A fitted model's guesses for known or invented materials (not calculations)

Task: estimate the ML-r2SCAN+U result for MnBaF6 in R-3m.
Answer: effective mass of electrons along the crystallographic c axis 5.0 m_0

Task: estimate the ML-r2SCAN+U result for InMnYO5 in P4/nmm (at 300 K).
Answer: Λ_median of heat-carrying phonons 15.5 nm